ML-r²SCAN + SOC predicts that C5H5MgBrN6O (space group P21/c) has a conduction spin splitting coefficient α of 0.0000 eV Å.

ML-r²SCAN + SOC gives CdO₈P₂Zr (space group C2/m) a conduction spin splitting coefficient α of 0.0000 eV Å.

ML-r²SCAN + SOC gives AuCsI₄ (space group P2₁/c) a conduction spin splitting coefficient α of 0.0000 eV Å.

ML-r²SCAN + SOC gives Ag₂CsSe₄V (space group I4̄2m) a conduction spin splitting coefficient α of 0.0834 eV Å.

ML-r²SCAN + SOC predicts that CsNaSe₃Th (space group Cmcm) has a conduction spin splitting coefficient α of 0.0000 eV Å.

ML-r²SCAN + SOC gives As₆BaO₂₄Ti₄ (space group R3̄) a conduction spin splitting coefficient α of 0.0000 eV Å.

ML-r²SCAN + SOC predicts that AlHfLiNi (space group F4̄3m) has a conduction spin splitting coefficient α of 0.1038 eV Å.

ML-r²SCAN + SOC gives CsMnS (space group Pnma) a conduction spin splitting coefficient α of 0.0000 eV Å.

ML-r²SCAN + SOC predicts that Cs₂K₂MgP₂ (space group R3̄m) has a conduction spin splitting coefficient α of 0.0000 eV Å.

ML-r²SCAN + SOC gives O₂Rb₂SrTe (space group Cc) a conduction spin splitting coefficient α of 0.1207 eV Å.

ML-r²SCAN + SOC gives Ba₈Cl₄P₃Rh (space group R3̄m) a conduction spin splitting coefficient α of 0.0000 eV Å.

ML-r²SCAN + SOC gives Cl₄InK₃ (space group Fdd2) a conduction spin splitting coefficient α of 0.1860 eV Å.